BaCa<sub>2</sub>SnBiAsS (No. 147) by ML-r2SCAN shifted to the HSE06 gap+SOC → threshold energy for direct absorption of 1 per micrometer 0.79 eV
SrSe (Fm-3m), interstitial Cu by ML-r2SCAN+rVV10 with HSE06 band edges (remark: further charges may be stable) → donor ionization energy (0/+) 0.29 eV